Estimated by a model fitted to DFT

4H-SiC, vacancy-mediated Re_Si (V_Si partner) in the +2 charge state by ML-estimated r2SCAN → migration barrier 5.07 eV